Estimated by a model fitted to DFT

estimated r2SCAN+rVV10 run on TiSi(210) (Pnma) on top of Sr₃GeO(010) (Pnma) (remark: this method failed a lab check: work of separation) finished: work of separation = 1.36 J m-2
estimated r2SCAN+rVV10 run on Nb₃Sn(110) (Pm3̄n) on top of NaAlF₄(010) (Cmcm) (remark: this method failed a lab check: work of separation) finished: work of separation = 0.48 J m-2